Learned estimates of DFT results for known or invented materials.

When AgIO3 (Pbca) is calculated with ML-r2SCAN+rVV10, the effective mass of electrons along the crystallographic c axis is 1.05 m₀.
When Sb on Al's site in AlSbO4 (C2/c) (in the growth that favours it most) is calculated with ML-r2SCAN with HSE06 band edges (remark: further charges may be stable), the defect formation energy of the +2 charge state for E_F at the valence band edge is -3.93 eV.
We ran ML-r²SCAN on rhombohedral Au5 Cu3 In10 Nb4 W2 (R3m, no. 160) and found that its real part of the dielectric function at 633 nm is 5.5.
When hexagonal Ba1 Rh3 Zn2 (P6/mmm, no. 191) is calculated with ML-r²SCAN, the Poisson ratio (ν) is 0.321.